Estimates, from a fitted model

Hint: AlK2LiP2 has an ML-estimated atomic volume Ω of 23.8 Å³.

Hint: R-3 La6SeO12 has an ML-estimated bandgap of 3.05 electronvolts.

Hint: F11O5Sb7 has an ML-estimated bandgap of 3.85 electronvolts.

Hint: orthorhombic Na2Se3 (Cmc2_1) has an ML-estimated T_m of 762 K.

Hint: Al5Ca3P7 has an ML-estimated thermal conductivity of 11.6 W/(m K).

Hint: Mn0.16TePb0.84 has an ML-estimated bandgap of 0.59 electronvolts.

Hint: Be4In2O11Pt2 has an ML-estimated elastic constant c44 of 47 gigapascals.

Hint: Mg6Co12.8Ni3.2Si7 has an ML-estimated atomic volume Ω of 12.53 Å³.

Hint: Eu0.01Y0.99BrO has an ML-estimated atomic volume Ω of 19.83 Å³.

Hint: Sb6ScV6 has an ML-estimated atomic volume Ω of 18.86 Å³.

Hint: Li2S3Sc4Se7 has an ML-estimated highest zone-center phonon frequency of 370 wavenumbers.

Hint: orthorhombic Ge4Mg2Pb5 (Pbam) has an ML-estimated Debye temperature of 130 K.